{"formula": "LiSrGa₂AlN₄", "sg": "P4₂/m, No. 84", "xc": "ML-r²SCAN+rVV10", "m_e* [m_e]": 0.34}
{"formula": "ordered Zn₀.₅Cd₁.₅BiSbI₄", "sg": "P3̄m1, No. 164", "xc": "ML-r²SCAN+rVV10", "m_e* [m_e]": 0.28}
{"formula": "BaTiV₂O₈", "sg": "P3̄m1, No. 164", "xc": "ML-DFT (r2SCAN)", "m_e* [m_e]": 1.32}
{"formula": "ordered Cs₀.₅Rb₀.₅ClF₂", "sg": "Aem2, No. 39", "xc": "ML-DFT (r2SCAN)", "m_e* [m_e]": 2.05}
{"formula": "ordered CaHg₀.₅Mg₀.₅S₂", "sg": "I4̄2m, No. 121", "xc": "ML-r²SCAN, without spin-orbit coupling, over all directions", "m_e* [m_e]": 0.35}
{"formula": "CsKSiSeS₂", "sg": "C2/m, No. 12", "xc": "ML-r²SCAN+rVV10", "m_e* [m_e]": 1.15}
{"formula": "Cs3ScO3", "sg": "C2/m", "xc": "ML-r²SCAN+rVV10", "m_e* [m_e]": 0.52}
{"formula": "Cs4Sr3Ca3Ni4Sb4O20", "sg": "C2/m", "xc": "ML-r²SCAN+rVV10", "m_e* [m_e]": 1.48}
{"formula": "In₃ClF₂", "sg": "R3, No. 146", "xc": "ML-r²SCAN+rVV10", "m_e* [m_e]": 0.62}
{"formula": "CrSnF₇", "sg": "C2/c, No. 15", "xc": "ML-r²SCAN+U", "m_e* [m_e]": 1.88}
{"formula": "BaCr₂(SeO₃)₄", "sg": "P1̄, No. 2", "xc": "ML-r²SCAN+U", "m_e* [m_e]": 3.5}
{"formula": "C₆H₇N₅O₄S", "sg": "P3̄m1, No. 164", "xc": "ML-r²SCAN+rVV10", "m_e* [m_e]": 5.4}
{"formula": "CoWSbO₆", "sg": "P2₁2₁2, No. 18", "xc": "ML-r²SCAN+U+rVV10", "m_e* [m_e]": 3.3}
{"formula": "K₆Na₃AlSb₄", "sg": "P6₃/mmc, No. 194", "xc": "ML-r²SCAN+rVV10", "m_e* [m_e]": 0.247}
{"formula": "Al₁₄Si₂GeN₁₈", "sg": "Cc, No. 9", "xc": "ML-DFT (r2SCAN)", "m_e* [m_e]": 0.36}
{"formula": "CaFeScO₄", "sg": "C2, No. 5", "xc": "ML-r²SCAN+U", "m_e* [m_e]": 16.1}
{"formula": "Si6H3OAs", "sg": "Pnma", "xc": "ML-r²SCAN+rVV10", "m_e* [m_e]": 0.66}
{"formula": "CuS₂O₅", "sg": "P2₁/c, No. 14", "xc": "ML-DFT (r2SCAN)", "m_e* [m_e]": 14.2}
{"formula": "KLaSiSe₄", "sg": "P2₁, No. 4", "xc": "ML-r²SCAN+rVV10", "m_e* [m_e]": 1.36}
{"formula": "Cs₂WBr₂Cl₄", "sg": "I4/mmm, No. 139", "xc": "ML-r²SCAN+rVV10", "m_e* [m_e]": 4.8}
{"formula": "Se₁₀H₂I₂O₂S₂", "sg": "P2₁/c, No. 14", "xc": "ML-r²SCAN+rVV10", "m_e* [m_e]": 1.14}
{"formula": "Fr₂CsScF₆", "sg": "Fm3̄m, No. 225", "xc": "ML-DFT (r2SCAN)", "m_e* [m_e]": 0.43}
{"formula": "K₃CuIn₄Se₈", "sg": "P2₁, No. 4", "xc": "ML-r²SCAN+rVV10", "m_e* [m_e]": 0.230}
{"formula": "Hf₂N₂S", "sg": "Immm, No. 71", "xc": "ML-DFT (r2SCAN)", "m_e* [m_e]": 0.60}
{"formula": "Cs5Mn3NiAu5Cl9", "sg": "P4/mmm", "xc": "ML-r²SCAN+U+rVV10", "m_e* [m_e]": 0.78}
{"formula": "TlLaSeS", "sg": "R3m, No. 160", "xc": "ML-r²SCAN+rVV10", "m_e* [m_e]": 1.45}
{"formula": "Rb₂SrThO₄", "sg": "P2/m, No. 10", "xc": "ML-DFT (r2SCAN)", "m_e* [m_e]": 0.59}
{"formula": "ScAgCr2O8", "sg": "I-4", "xc": "ML-DFT (r2SCAN)", "m_e* [m_e]": 1.82}
{"formula": "ZnAl₂Se₂S₂", "sg": "P1, No. 1", "xc": "ML-DFT (r2SCAN)", "m_e* [m_e]": 0.29}
{"formula": "MgAl₂GeO₆", "sg": "Pbam, No. 55", "xc": "ML-DFT (r2SCAN)", "m_e* [m_e]": 0.40}
{"formula": "Rb₂SeSO₅", "sg": "P1, No. 1", "xc": "ML-r²SCAN+rVV10", "m_e* [m_e]": 2.26}
{"formula": "K₆AlZn₃PO₁₀", "sg": "P1, No. 1", "xc": "ML-HSE06 with spin-orbit coupling where it matters, over all directions", "m_e* [m_e]": 0.49}